# Approximate values from a learned model for known or invented materials (not calculations)

With ML-r2SCAN meta-GGA, we obtain for Fe₂W₃O₁₂ (Pc) an ionic dielectric constant ε_ion of 7.

With ML-r2SCAN+U and HSE06, we obtain for Mg₃FeRhO₆ (R3̄c) an ionic dielectric constant ε_ion of 9.

Calculations on CsK3Cd16P12 (Imm2) with ML-r2SCAN meta-GGA yield an ionic dielectric constant ε_ion of 13.

Calculations on Sr4Al2O7 (P21/c) with ML-r2SCAN meta-GGA yield an ionic dielectric constant ε_ion of 12.

With ML-r2SCAN and r2SCAN+rVV10, we obtain for LiGaSe₂ (lithium gallium selenide) (I4̄2d) an ionic dielectric constant ε_ion of 2.6.

With ML-r2SCAN meta-GGA, we obtain for Sr₂ZnB₆O₁₂ (P1̄) an ionic dielectric constant ε_ion of 4.2.

With ML-r2SCAN meta-GGA, we obtain for ScIn₇Br₇ClF₁₆ (P1̄) an ionic dielectric constant ε_ion of 5.

Calculations on Rb3Ti2CrP3O15 (Cm) with ML-r2SCAN meta-GGA yield an ionic dielectric constant ε_ion of 9.

With ML-r2SCAN+U and HSE06, we obtain for ordered K₀.₁₂₅Rb₀.₈₇₅AlF₄ (P2₁) an ionic dielectric constant ε_ion of 4.5.

With ML-r2SCAN meta-GGA, we obtain for Mg₄Mo₂O₉ (C2) an ionic dielectric constant ε_ion of 11.

With ML-r2SCAN+U and r2SCAN+U+rVV10, we obtain for BeS₂ (P6₃mc) an ionic dielectric constant ε_ion of 1.0.

Calculations on NaSc₃P₃BrO₁₅ (P2₁/c) with ML-r2SCAN meta-GGA yield an ionic dielectric constant ε_ion of 7.